Estimates, from a fitted model

The ML-estimated volume per atom V₀ exhibited by AuBaPS₄ is 25.2 Å³.